Formula	Theory	Remark	Threshold shift [V]
amorphous SiO2/HfO2 interface modified by an oxide layer of 50 at.% Gd and 50 at.% Ho on a cation basis	ML-DFT (r2SCAN)	a learned potential made the glass; this method failed a lab check; the HfO2 is largely crystalline	-0.39
amorphous SiO2/HfO2 interface modified by an oxide layer of 75 at.% Ta and 25 at.% Ca on a cation basis	ML-DFT (r2SCAN)	a learned potential made the glass; this method failed a lab check; the HfO2 is largely crystalline	-0.32
amorphous SiO2/HfO2 interface modified by an oxide layer of 75 at.% Ga and 25 at.% Yb on a cation basis	ML-DFT (r2SCAN)	a learned potential made the glass; this method failed a lab check; the HfO2 is largely crystalline	0.04
amorphous SiO2/HfO2 with an oxide layer of 50% Na and 50% Mg	ML-DFT (r2SCAN)	a learned potential made the glass; this method failed a lab check; the HfO2 is largely crystalline	-1.06